Q: What does ML-r2SCAN+rVV10 give for K₃Sc₇Zr₃S₁₅ in Cm?
A: The formation energy is -2.1 eV/atom.

Task: estimate the ML-r2SCAN+U+rVV10 result for Sr₄V₃O₁₀ in Immm.
Answer: formation energy -3.0 eV/atom

Q: What does ML-r2SCAN meta-GGA give for Al₃Ga₁₀Co₂B₁₅ in P6̄?
A: The formation energy is 0.0 eV/atom.

Q: What does ML-r2SCAN meta-GGA give for Y₂Ag₄ZnAl in P4/mmm?
A: The formation energy is -0.3 eV/atom.

Q: What does ML-r2SCAN meta-GGA give for Nd₂₈C₂O₄₁ in I4̄?
A: The formation energy is -3.5 eV/atom.

Task: estimate the ML-r2SCAN meta-GGA result for La₃Y₃O₈(NO₃)₂ in P1̄.
Answer: formation energy -2.7 eV/atom

Task: estimate the ML-r2SCAN meta-GGA result for ZrSiNiPt₃ in P3̄m1.
Answer: formation energy -0.8 eV/atom

Task: estimate the ML-r2SCAN meta-GGA result for InB5O8(OH)2 in C2.
Answer: formation energy -2.3 eV/atom

Task: estimate the ML-r2SCAN meta-GGA result for Mg₃Al₅ in P6₃/mmc.
Answer: formation energy 0.0 eV/atom

Q: What does ML-r2SCAN meta-GGA give for Mg₂AlInRe₂Si₂ in P4mm?
A: The formation energy is -0.1 eV/atom.

Q: What does ML-r2SCAN meta-GGA give for Rb₂TlAl₃F₁₂ in R3̄m?
A: The formation energy is -3.5 eV/atom.

Q: What does ML-r2SCAN meta-GGA give for Rh₂InSn₂ in Pmmn?
A: The formation energy is -0.5 eV/atom.